Within ML-r2SCAN with HSE06 band edges, ZrIr2 on GaN(000-1) (remark: this method failed a lab check) is found to have a φBp of 2.38 eV.